formula, theory, remark, elastic modulus (E) [GPa]
"Ge-Te-Se-Si glass (31 at.% Te, 28 at.% Se and 6 at.% Si, balance Ge)", ML-r²SCAN+rVV10, a learned potential made the glass, 22.4
Si-Ti-B-O glass (cation ratio Si:Ti:B = 41:33:26), ML-r²SCAN+rVV10, a learned potential made the glass, 57
amorphous C71B29 at 1.827 g/cm³, ML-r²SCAN+rVV10, a learned potential made the glass, 186
amorphous Fe74P11Si15, ML-r2SCAN, a learned potential made the glass; the modulus is about 15% above a fully relaxed glass's, 156
"non-crystalline Ni-Al-Mo-Nb (29 at.% Al, 18 at.% Mo and 9 at.% Nb, balance Ni)", ML-r2SCAN, a learned potential made the glass; the modulus is about 15% above a fully relaxed glass's, 146
Hf-B-O glass (cation ratio Hf:B = 92:8), ML-r²SCAN+rVV10, a learned potential made the glass, 147
amorphous W72H28 at 2.362 g/cm³, ML-r²SCAN+rVV10, a learned potential made the glass, 263
"non-crystalline W-B-Ta-Si (31 at.% B, 15 at.% Ta and 5 at.% Si, balance W)", ML-r2SCAN, a learned potential made the glass; the modulus is about 15% above a fully relaxed glass's, 281
"In-Se-Ta-Ge glass (28 at.% Se, 23 at.% Ta and 15 at.% Ge, balance In)", ML-r²SCAN+rVV10, a learned potential made the glass, 52.9
"Te-Ge-Ag-Sn glass (27 at.% Ge, 22 at.% Ag and 12 at.% Sn, balance Te)", ML-r²SCAN+rVV10, a learned potential made the glass, 35.7
amorphous Ga30Li4Te66, ML-r²SCAN+rVV10, a learned potential made the glass, 25.9
"Fe-N-Si glass (14 at.% N and 13 at.% Si, balance Fe)", ML-r2SCAN, a learned potential made the glass; the modulus is about 15% above a fully relaxed glass's, 156
amorphous In43Zn39Ga18 oxide, ML-r²SCAN+rVV10, a learned potential made the glass, 103
amorphous N30Ti29Ta27La14 oxide, ML-r²SCAN+rVV10, a learned potential made the glass, 80
amorphous Sb51Si5Se44, ML-r²SCAN+rVV10, a learned potential made the glass, 21.9
amorphous Fe55C25P15Zr5, ML-r2SCAN, a learned potential made the glass; the modulus is about 15% above a fully relaxed glass's, 166
amorphous Cu46Mo54, ML-r2SCAN, a learned potential made the glass; the modulus is about 15% above a fully relaxed glass's, 137
"Si₀.₅₁₆N₀.₄₈₄:H glass (7 at.% H, 2.984 g/cm3)", ML-r²SCAN+rVV10, a learned potential made the glass, 234
amorphous Zr40Al33Y27 oxynitride with 28% N, ML-r²SCAN+rVV10, a learned potential made the glass, 136
"Ge-Se-As-Sb glass (38 at.% Se, 16 at.% As and 7 at.% Sb, balance Ge)", ML-r²SCAN+rVV10, a learned potential made the glass, 32.1
amorphous Co67Ti15Al18, ML-r2SCAN, a learned potential made the glass; the modulus is about 15% above a fully relaxed glass's, 150
"B-Sc glass (4 at.% Sc, balance B)", ML-r2SCAN, a learned potential made the glass; the modulus is about 15% above a fully relaxed glass's, 240
Al-Hf-La-O glass (cation ratio Al:Hf:La = 63:29:8), ML-r²SCAN+rVV10, a learned potential made the glass, 141
amorphous Si59Ca41 oxynitride with 45% N, ML-r²SCAN+rVV10, a learned potential made the glass, 109